Rough figures, taken from calculations and perturbed at random

| Formula | Symmetry | Case | Functional | Remark | Result |
|---|---|---|---|---|---|
| cubic Sc2O3 | Ia-3 | empty O lattice site adjacent to F at a site normally held by O | approximate HSE06 | - | +2/+1 level relative to the VBM 3.99 eV |
| InGaZnO4 | P2/m | single Li atom replacing Zn as a nearest neighbour of an empty In lattice site, an ordered alloy | approximate HSE06 | Li_Zn–v_In(+1) can rearrange into a lower defect; the host may rearrange around Li_Zn–v_In(+1); a lower state of Li_Zn–v_In(+1) may be missing; Li_Zn–v_In(0) can rearrange into a lower defect; the host may rearrange around Li_Zn–v_In(0); Li_Zn–v_In can rearrange into a lower defect | ε(+1/0) above the valence band maximum 0.49 eV |
| MgO | Fm-3m | B_Mg-Sc_Mg complex | approximate HSE06 | - | E(+1/0) − E_VBM 5.69 eV |
| wurtzite AlN | - | Mn on Al's site | approximate HSE06 | - | 0/-1 level relative to the VBM 2.43 eV |
| rutile TiO2 | P42/mnm | Mg_Ti-V_O pair | approximate HSE06 | sensitive to the host's soft mode | energy of the 0/-1 transition above the valence band top 3.09 eV |
| germanium | - | In on Ge's site next to N on Ge's site | approximate HSE06 | - | energy of the 0/-1 transition above the valence band top 0.82 eV |
| α-Al2O3 | R-3c | hafnium on the aluminum site | approximate HSE06 | some electrons of Hf_Al(-2) may be the host's own | location of ε(-1/-2) above the valence band edge 7.94 eV |
| zinc-blende ZnTe | - | first-neighbour pair formed by the Zn monovacancy and an extra H atom between lattice sites | approximate HSE06 | - | 0/-1 charge-state transition energy above the VBM 0.46 eV |
| monoclinic HfO2 | - | Al_Hf-Cu_i pair | approximate HSE06 | - | ε(+1/0) referenced to the valence band edge 3.08 eV |
| cubic CaF2 | - | first-neighbour pair formed by the V_Ca defect and a single H interstitial | approximate HSE06 | - | ε(0/-1) above the valence band maximum 1.75 eV |
| cubic BN | - | complex of C replacing a B atom and a B vacancy | approximate HSE06 | - | transition level above valence band (-1/-2) 2.53 eV |
| bixbyite In2O3 | - | Ga substituting for In paired with a single Al atom replacing In at nearest-neighbour distance | approximate HSE06 | - | transition level for +1/0 relative to the VBM 0.63 eV |
| m-ZrO2 | - | Si substituting for Zr in the first coordination shell of substitutional La on the Zr site | approximate HSE06 | the host may rearrange around La_Zr–Si_Zr(+1) | transition level above valence band (+1/0) 0.62 eV |
| silicon | - | nearest-neighbor pair of the Si vacancy and In substituting for Si | approximate HSE06 | - | +1/0 ionization level above the VBM 0.78 eV |
| wurtzite GaN | - | 1NN complex of Mg on the Ga sublattice with substitutional As on the N site | approximate HSE06 | As_N–Mg_Ga(+3) has rearranged away from the named sites; As_N–Mg_Ga can rearrange into a lower defect | transition level above valence band (+3/0) 0.28 eV |
| HfZrO4 | Pc | C_O-Ti_Hf pair, an ordered alloy | approximate HSE06 | - | ε(+2/-2) referenced to the valence band edge 3.38 eV |
| 4H-SiC | P63mc | F substituting for C and a single Sc atom replacing Si side by side | approximate HSE06 | - | E(+2/+1) − E_VBM 1.34 eV |
| β-Si3N4 | - | complex of hafnium in place of one silicon atom and substitutional silicon on the nitrogen sublattice | approximate HSE06 | Hf_Si–Si_N(+4) may not be converged; Hf_Si–Si_N(+3) may not be converged | transition level for +4/+3 relative to the VBM 0.47 eV |
| beta-Ga2O3 | C2/m | N in place of one O atom | approximate HSE06 | - | transition level for +1/0 relative to the VBM 1.8 eV |
| wurtzite ZnO | P63mc | Cu on Zn's site | approximate HSE06 | at or just beyond a band edge in HSE06 | transition level above valence band (0/-1) 2.31 eV |
| zinc-blende ZnSe | - | Zn vacancy | approximate HSE06 | - | E(0/-1) − E_VBM 0.61 eV |
| α-quartz SiO2 | - | one H atom in an interstitial position adjacent to the V_Si defect | approximate HSE06 | v_Si–H_i(-1) may not be converged | ε(-1/-2) above the valence band maximum 4.39 eV |
| quartz-type GeO2 | - | Al on Ge's site next to N on O's site | approximate HSE06 | - | transition level above valence band (-1/-2) 4.46 eV |
| CuAu-I ordered InGaAs2 | P-4m2 | single H interstitial immediately neighbouring Te at a site normally held by As, an ordered alloy | approximate HSE06 | the host may rearrange around Te_As–H_i(0) | transition level above valence band (+2/0) -0.02 eV |